Surrogate-model predictions

crystal, symmetry, case, method, remark, result
monoclinic HfO2, P21/c, complex of Be at an interstitial site and a Nb dopant on a Hf site, ML-DFT-HSE06, -, "pairing energy (neutral defects, > 0 is attractive) 0.47 eV"
4H-SiC, P63mc, complex of a vacant Si site and an In dopant on a Si site, ML-estimated DFT-HSE06, shallow levels aren't counted, triple acceptor level (3-/2-) above Ev 2.67 eV
wurtzite ZnO, P63mc, Ga on Zn's site next to Ta on Zn's site, ML-predicted DFT-HSE06, -, "pairing energy (Fermi level at the valence band maximum, > 0 is attractive) -1.26 eV"
C, Fd-3m, complex of vanadium at an interstitial site and Li at an interstitial site, estimated DFT-HSE06, -, "pairing energy (Li_i[0] + vanadium_i[0] ⇌ (Li_i–vanadium_i)[0], > 0 is attractive) 3.41 eV"
baddeleyite (ZrO2), -, complex of a Li dopant on a Zr site and an In dopant on a Zr site, surrogate DFT-HSE06, shallow levels aren't counted, double acceptor level (2-/-) above Ev 1.38 eV
alpha-quartz SiO2, P3221, C on O's site next to interstitial Fe, estimated DFT-HSE06, -, "pairing energy (C_O[0] + Fe_i[+] ⇌ (C_O–Fe_i)[+], > 0 is attractive) 2.05 eV"
Si, -, complex of Na at an interstitial site and N at an interstitial site, surrogate DFT-HSE06, -, "pairing energy (Fermi level at the conduction band minimum, > 0 is attractive) 1.2 eV"
GaN, -, complex of Li at an interstitial site and a W dopant on a Ga site, surrogate DFT-HSE06, shallow levels aren't counted, transition level (3+/4+) above Ev 0.75 eV
beta-Ga2O3, -, complex of Li at an interstitial site and an In dopant on a Ga site, ML-predicted DFT-HSE06, -, "pairing energy (In_Ga[0] + Li_i[+] ⇌ (In_Ga–Li_i)[+], > 0 is attractive) 0.03 eV"
α-Al2O3, R-3c, Sc on Al's site next to interstitial F, estimated DFT-HSE06, -, "pairing energy (Fermi level in the middle of the gap, > 0 is attractive) 0.67 eV"
GaAs, -, "migration of the Cr interstitial, charge state +3", estimated DFT-r2SCAN, -, migration barrier 1.25 eV
rutile SnO2, -, complex of Na at an interstitial site and a B dopant on a Sn site, ML-predicted DFT-HSE06, shallow levels aren't counted, donor level (0/+) above Ev 0.58 eV
antiferrodistortive TiSrO3, -, complex of a Ta dopant on a Ti site and a S dopant on an O site, ML-estimated DFT-HSE06, -, "pairing energy (S_O[4+] + Ta_Ti[+] ⇌ (S_O–Ta_Ti)[5+], > 0 is attractive) -0.26 eV"
argutite (GeO2), -, complex of Ni at an interstitial site and a Sb dopant on a Ge site, ML-predicted DFT-HSE06, -, "pairing energy (neutral defects, > 0 is attractive) 0.18 eV"
ZrHfO4, Pc, "complex of Co at an interstitial site and an Al dopant on a Hf site, ordered alloy", estimated DFT-HSE06, shallow levels aren't counted, acceptor level (-/0) above Ev 4.41 eV